Machine-learning estimates, not calculations

ML-predicted r2SCAN+rVV10 run on Cu(001) in contact with W-terminated WC(0001) (remark: this method has passed no lab check, and failed one on pairs that react) finished: work of separation = 4.48 J/m²
ML-predicted r2SCAN+rVV10 run on NbO(110) grown on KTbS2(10-14) (remark: this method failed a lab check: work of separation) finished: work of separation = 1.43 J/m²
ML-predicted r2SCAN+rVV10 run on Co2AlSi2(0001) grown on SnS(100) (remark: this method failed a lab check: work of separation) finished: work of separation = 0.59 J/m²
ML-predicted r2SCAN+rVV10 run on MgMoN2(10-12) grown on MgAl2O4(100) finished: work of separation = 1.93 J/m²
ML-predicted r2SCAN+rVV10 run on Ir3Ge7(110) grown on Mg2Ge(110) (remark: this method failed a lab check: work of separation) finished: work of separation = 1.87 J/m²
ML-predicted r2SCAN+rVV10 run on hexagonal NbN(10-12) grown on PdCoO2(01-12) finished: work of separation = 4.2 J/m²
ML-predicted r2SCAN+rVV10 run on BaTiF6(01-12) grown on Al2TiO5(010) finished: work of separation = 0.81 J/m²
ML-predicted r2SCAN+rVV10 run on AlB2-type YSi2(11-20) grown on Y3Ge4(001) finished: work of separation = 1.49 J/m²
ML-predicted r2SCAN+rVV10 run on FeB(001) grown on Pd(110) finished: work of separation = 3.84 J/m²
ML-predicted r2SCAN+rVV10 run on ZrTe2(0001) grown on LiZnN(100) (remark: this method failed a lab check: work of separation) finished: work of separation = 0.65 J/m²
ML-predicted r2SCAN+rVV10 run on P63/mmc V2AlC(0001) on Fd-3m HfW2(111) finished: work of separation = 5.61 J/m²
ML-predicted r2SCAN+rVV10 run on Cmcm Zr3AlN(021) on Pm-3n Mo3Si(100) finished: work of separation = 3.97 J/m²
ML-predicted r2SCAN+rVV10 run on Pb(111) in contact with tetragonal zirconia-structured HfO2(001) (remark: this method failed a lab check: a work of adhesion's change between two substrates) finished: work of separation = 0.45 J/m²
ML-predicted r2SCAN+rVV10 run on Fe2B(211) grown on YPt2(100) finished: work of separation = 3.16 J/m²
ML-predicted r2SCAN+rVV10 run on hexagonal MoS2(0001) grown on PbBr2(001) finished: work of separation = 0.26 J/m²
ML-predicted r2SCAN+rVV10 run on Fm-3m Ca(100) on Pnma IrSi(011) finished: work of separation = 2.55 J/m²
ML-predicted r2SCAN+rVV10 run on TaNi2(001) grown on BeAl2O4(100) (remark: this method failed a lab check: work of separation) finished: work of separation = 1.83 J/m²
ML-predicted r2SCAN+rVV10 run on TaNi2(112) grown on Pd3S(111) finished: work of separation = 4.74 J/m²
ML-predicted r2SCAN+rVV10 run on F-43m InP(100) on F-43m ZnSe(100) finished: work of separation = 2.63 J/m²
ML-predicted r2SCAN+rVV10 run on Nb3Se4(10-10) grown on ZnTe(110) (remark: this method failed a lab check: work of separation) finished: work of separation = 0.7 J/m²
ML-predicted r2SCAN+rVV10 run on Ta(110) in contact with MoN-terminated MoN(11−20) (remark: this method has passed no lab check, and failed one on pairs that react) finished: work of separation = 4.88 J/m²
ML-predicted r2SCAN+rVV10 run on Pt3Ge2(100) grown on Ir(110) finished: work of separation = 4.16 J/m²
ML-predicted r2SCAN+rVV10 run on LaMg(110) grown on GaP(110) (remark: this method failed a lab check: work of separation) finished: work of separation = 2.31 J/m²
ML-predicted r2SCAN+rVV10 run on LuMg(110) grown on Ru2Si(010) finished: work of separation = 3.87 J/m²
ML-predicted r2SCAN+rVV10 run on Pt2Si3(0001) grown on RbLaS2(0001) (remark: this method failed a lab check: work of separation) finished: work of separation = 0.3 J/m²
ML-predicted r2SCAN+rVV10 run on Mg(0001) grown on Na2S(110) (remark: this method failed a lab check: work of separation) finished: work of separation = 0.53 J/m²
ML-predicted r2SCAN+rVV10 run on BaSiO3(001) grown on AgScSe2(10-12) finished: work of separation = 0.92 J/m²
ML-predicted r2SCAN+rVV10 run on TiSi2(111) [Fddd] grown on AlB2(0001) finished: work of separation = 2.09 J/m²
ML-predicted r2SCAN+rVV10 run on TbZn(110) grown on Hf(10-11) finished: work of separation = 2.78 J/m²
ML-predicted r2SCAN+rVV10 run on Mo3Al2C(100) grown on LiGa(100) finished: work of separation = 3 J/m²
ML-predicted r2SCAN+rVV10 run on V3Si(100) grown on Cu(100) finished: work of separation = 3.52 J/m²
ML-predicted r2SCAN+rVV10 run on Be(10-10) grown on ScAuSn(100) (remark: this method failed a lab check: work of separation) finished: work of separation = 2.2 J/m²